| Crystal | Symmetry | Method | ε2^inter(3 eV) |
|---|---|---|---|
| BaPdZn₂ | Cmcm | ML-r2SCAN meta-GGA | 7.37 |
| MgCu3SiAs3Pd8 | P4/mmm | ML-r2SCAN meta-GGA | 10.6 |
| Zr₄Ni₃Al₁₆ | R3̄m | ML-r2SCAN meta-GGA | 18.3 |
| NbCo₂Pt | P4/mmm | ML-r2SCAN meta-GGA | 28.7 |
| ZrSc₃Al₄Zn₁₂Ni₈ | Cmmm | ML-r2SCAN meta-GGA | 13.5 |
| Ba₂Pd₃RhBi₄ | P4̄m2 | ML-r2SCAN meta-GGA | 8.1 |
| Ca4Ir | P-421c | ML-r2SCAN meta-GGA | 5.45 |
| Y2NiRhZn6 | Fm-3m | ML-r2SCAN meta-GGA | 12.0 |